Task: estimate the ML-r2SCAN+rVV10 result for the Sn(100)–TiC(001) interface (remark: this method failed a lab check).
Answer: interface separation energy 1.33 J/m^2

Q: What does ML-r2SCAN+rVV10 give for the Sb(0001)–RhSi(001) interface (remark: this method failed a lab check)?
A: The interface separation energy is 0.97 J/m^2.